Within ML-HSE06+SOC, the interface of AlxGa1−xP (x = 0.8125) with AlxGa1−xP (x = 0.625) (substrate: GaAs(110)) (remark: this method failed a lab check) is found to have a valence-band edge of Al0.8125Ga0.1875P above that of Al0.625Ga0.375P of -0.11 eV.

AgBiO(SeO4) in C2/c was studied in ML-DFT (r2SCAN), where its electron band mass equals 0.68 m0.

The (110) surface of MgTe in F-43m (from the bulk band edges) was studied in ML-hybrid DFT (HSE06), where its ionization potential equals 6.41 eV.

Within ML-DFT (r2SCAN), the amorphous SiO2/HfO2 interface modified by an oxide layer of 50 at.% Ba and 50 at.% Gd on a cation basis (remark: a learned potential made the glass; this method failed a lab check; the HfO2 is largely crystalline) is found to have a threshold voltage shift ΔV_th of -0.970 V.

Within ML-DFT (r2SCAN), the (010) surface of Sc2TaOs3 in Cmmm is found to have a surface energy γ of 2.63 J/m².

Within ML-r2SCAN on a learned potential's paths, Ba migration by the vacancy mechanism in BaO in Fm-3m (charge: 2, path: the easiest) is found to have an E_mig of 1.34 eV.

The (0001) surface of KTm2ZnPS7 in P-3 (from the bulk band edges) was studied in ML-hybrid DFT (HSE06) (remark: 4f levels left out), where its ionization potential equals 5.43 eV.

Within an ML model of a learned potential, As0.15Te0.51Se0.34 glass is found to have a mass density (ρ) of 5.12 g/cm^3.

Within ML-r2SCAN+rVV10 with HSE06 band edges, a SrS(100)/Na3As(0001) heterostructure is found to have a valence-band edge of SrS above that of Na3As of -1.80 eV.

Sr3Ga2ZrO8 in P-3m1 was studied in ML-DFT (r2SCAN), where its ε_∞ (r2SCAN) equals 3.60.

Sr_i in Sr2UP3 in C2/m was studied in ML-hybrid DFT (HSE06) (remark: further charges may be stable), where its donor level (+/0) above E_v equals 1.33 eV.

Within ML-r2SCAN+rVV10 with HSE06 band edges, a CaF2(110)/Ca4As2O(001) heterostructure, fit 2 is found to have a valence-band edge of CaF2 above that of Ca4As2O of -6.40 eV.

Within ML-r2SCAN+U+rVV10, KAgMnI4 in I-4 is found to have an estimated energy gap of 3.11 eV.

Within ML-HSE06+SOC, the interface of ZnxCd1−xSe (x = 0.6875) with ZnTe (substrate: Zn0.125Cd0.875Se(001)) (remark: this method failed a lab check) is found to have a conduction-band edge of ZnTe above that of Zn0.6875Cd0.3125Se of 1.07 eV.

A dilute Te solute in W in Im-3m was studied in ML-DFT (r2SCAN), where its enthalpy of solution from the pure element equals 3.34 eV.

Within ML-DFT (r2SCAN), crystalline IrN on amorphous Al2O3 (remark: a learned potential made the glass; this method failed a lab check) is found to have an effective metal work function of 4.91 eV.

LaCoAl6 in P4/mmm was studied in ML-DFT (r2SCAN), where its compression modulus equals 91 GPa.

N on S's site in AgSbS in Pnma (in the growth that favours it most) was studied in ML-r2SCAN with HSE06 band edges (remark: further charges may be stable), where its energy of defect formation with the Fermi level at the gap centre equals 2.93 eV.

Ti0.57Sr0.33Ba0.1O1.57 glass was studied in ML-DFT (r2SCAN) (remark: a learned potential made the glass), where its static dielectric constant equals 17.3.

Within ML-DFT (r2SCAN), the (001) surface of RbSnO in P4/nmm is found to have a DFT-r2SCAN adsorption energy of atomic hydrogen of 0.24 eV.

The (011) surface of LaAl3Cd6Ge2O18 in P2_1/c was studied in ML-r2SCAN+rVV10, where its surface energy γ equals 1.27 J/m².

Within ML-DFT (r2SCAN), ordered Ba0.75Sr0.25Si in Pmm2 is found to have a shear modulus G of 23.5 GPa.

Within ML-DFT (r2SCAN), Zr10Zn3Cu8Pt8 in R-3 is found to have a shear modulus G of 42.9 GPa.

amorphous Si55Rh45 oxynitride with 20% N was studied in ML-DFT (r2SCAN) (remark: a learned potential made the glass), where its estimated band gap (tail states included) equals 2.22 eV.

a VGe2 contact to AlAs(001) was studied in ML-DFT (r2SCAN), where its interfacial energy σ equals 1.25 J/m².

The (3-1-21) surface of GdAlTeO6 in P-31c was studied in ML-DFT (r2SCAN), where its DFT-r2SCAN adsorption energy of atomic fluorine equals 0.17 eV.

Rh2Si2Se in P-3m1 was studied in ML-r2SCAN+rVV10, where its Drude plasma energy ħΩ_p equals 4.47 eV.

Within ML-DFT (r2SCAN), P solute in Ti at 400 K is found to have a grain boundary segregation free energy of -0.69 eV.

An isolated Co solute atom in zirconium in P6_3/mmc was studied in ML-DFT (r2SCAN), where its enthalpy of solution from the pure element equals 1.00 eV.

Ge2C in P-31m was studied in ML-DFT (r2SCAN) (remark: without LO-TO splitting), where its maximum zone-center phonon frequency (no LO-TO splitting) equals 924 1/cm.

The (211) surface of TiWAu2 in Fm-3m was studied in ML-DFT (r2SCAN), where its work function φ equals 4.39 eV.

The (102) surface of CaHg2PbS4 in I-42m (from the bulk band edges) was studied in ML-hybrid DFT (HSE06), where its ionization potential equals 5.71 eV.